Surrogate-model predictions

* Pmmn RuB2(100) on Fm-3m Mg2Sn(111): ML-estimated r2SCAN+rVV10 (remark: this method failed a lab check: work of separation) W_sep 1.8 J m⁻²